# A fitted model's guesses for materials that may not exist

| compound | symmetry | system | theory | ΔEf [eV] |
|---|---|---|---|---|
| Ag3SbS4 | P-43m, cubic | neutral V_Ag center, μ_Ag at the Ag-rich limit | ML-r2SCAN | 0.7 |
| Ba2S3 | I4_1md, tetragonal | neutral V_Ba center, μ_Ba at the Ba-rich limit | ML-r²SCAN+rVV10 | 6.4 |
| SrPd2Zn4 | Pnma, orthorhombic | neutral V_Pd center, μ_Pd at the Pd-rich limit | ML-r2SCAN | 1.6 |
| HoCeSb | I4/mmm, tetragonal | neutral V_Sb center, μ_Sb at the Sb-rich limit | ML-r²SCAN+rVV10 | 4.7 |
| Ag2InGaSe4 | I-4 | neutral Ag vacancy, Ag-rich | ML-r2SCAN | 0.6 |
| ScSi2 | P21212 | neutral Si vacancy, Si-rich | ML-r2SCAN | 0.6 |
| PbYF7 | Pnma, orthorhombic | neutral V_F center, μ_F at the F-rich limit | ML-r2SCAN | 2.5 |
| Ca3Ga2Mn3O12 | Ia-3d, cubic | neutral V_Ca center, μ_Ca at the Ca-rich limit | ML-r2SCAN | 10.1 |
| Ba6TmGa21Ag3 | C2/m | neutral Ga vacancy, Ga-rich | ML-r2SCAN | 0.4 |
| Sc4SeS5 | Cm, monoclinic | neutral V_Sc center, μ_Sc at the Sc-rich limit | ML-r2SCAN | 7.4 |
| Mg2CoTa2O8 | C2/c, monoclinic | neutral V_O center, μ_O at the O-rich limit | ML-r2SCAN | 6.1 |
| Mg4BeCd2HgSe8 | I-42m, tetragonal | neutral V_Hg center, μ_Hg at the Hg-rich limit | ML-r2SCAN | 2.9 |
| ErZnSi | P6_3/mmc, hexagonal | neutral V_Si center, μ_Si at the Si-rich limit | ML-r2SCAN | 2.9 |
| TiZnRe2 | P-3m1, trigonal | neutral V_Ti center, μ_Ti at the Ti-rich limit | ML-r2SCAN | 3.0 |
| CaYO2Cl | C2/m, monoclinic | neutral V_O center, μ_O at the O-rich limit | ML-r2SCAN | 6.8 |
| LaGeIn | P-62m, hexagonal | neutral V_In center, μ_In at the In-rich limit | ML-r2SCAN | 0.7 |